Estimates, from a fitted model

compound | ML-estimated band gap [eV]
Y3LiGe2O8F2, 5.91
Na0.5Ag0.5GaSe2, 2.02
Cd4Co0.005GeIn0.0001S6, 2.51
HgFe2S4, 0.80
K2CdSe2O5.64H0.36, 4.67
LaTiVO6, 2.91
AgErS2, 2.50
Gd2Ge2S2O5, 3.69